Calculated results with some random noise added

formula; case; functional; remark; result
c-silicon; substitutional selenium complexed with substitutional tellurium; approximate hybrid DFT (HSE06); -; (2+/1+) CTL below the CBM 0.68 eV
sinoite (disilicon dinitride oxide); nitrogen vacancy complexed with a silicon vacancy; approximate hybrid DFT (HSE06); "v_N–v_Si(-1) can rearrange into a lower defect; v_N–v_Si(-2) can rearrange into a lower defect; v_N–v_Si can rearrange into a lower defect"; (1−/2−) CTL below the CBM 3.66 eV